Rough figures, taken from calculations and perturbed at random.

Next is the (V_Si–C_Si) defect complex in β-Si3N4 (remark: C_Si–v_Si can rearrange into a lower defect; v_Si can rearrange into a lower defect), where approximate HSE06 puts the pair binding energy (isolated defects minus complex) for neutral defects at about 2.18 eV.
As for the (V_Be–F_O) defect complex in wurtzite BeO (#186), the pair binding energy (isolated defects minus complex) for neutral defects with approximate HSE06 comes out at about 8.22 eV.
For a system consisting of the (F_N–B_Ga) defect complex in GaN, the approximate HSE06 pair binding energy (isolated defects minus complex) for neutral defects is about 1.0 eV.
Approximate HSE06 predicts the pair binding energy (isolated defects minus complex) for neutral defects for In on Si's site next to Te on Si's site in diamond cubic Si (Fd-3m) to be about 2.36 eV.
The approximate HSE06 prediction for the pair binding energy (isolated defects minus complex) for neutral defects of the (Nb_Zr–La_Zr) defect complex in baddeleyite (ZrO2) is about 3.6 eV.
The approximate HSE06 pair binding energy (isolated defects minus complex) for neutral defects for the (H_i–V_Se) defect complex in 2H-WSe2 is 2.22 eV.
Note that the approximate HSE06 pair binding energy (isolated defects minus complex) for neutral defects for the (Zr_In–Mo_In) defect complex in c-In2O3 is 0.1 eV.
Question: For the (B_Si–B_Si) defect complex in zircon-type HfSiO4 (remark: the host may rearrange around B_Si–B_Si(0)), what is the pair binding energy (isolated defects minus complex) for neutral defects in approximate HSE06? Answer: 0.87 eV.
This section concerns the (S_Ge–C_Ge) defect complex in Ge, whose pair binding energy (isolated defects minus complex) for neutral defects in approximate HSE06 is 0.54 eV.
If approximate HSE06 is used for the (S_C–N_C) defect complex in 4H-SiC, the resulting pair binding energy (isolated defects minus complex) for neutral defects is 0.5 eV.
Next is La on Al's site next to interstitial Cu in alpha-Al2O3 (R-3c), where approximate HSE06 puts the pair binding energy (isolated defects minus complex) for neutral defects at about 0.0 eV.
